Estimated by a model fitted to DFT

- Ge-I, S-on-Ge substitution with an interstitial O atom as its nearest neighbour: ML-predicted HSE06 (remark: shallow levels aren't counted) +1/0 thermodynamic level below the CBM 0.45 eV
- wurtzite ZnO in P63mc, nearest-neighbor pair of a Cd atom occupying a Zn site and C substituting for O: ML-HSE06 (remark: shallow levels aren't counted) transition level above valence band (0/-1) 1.99 eV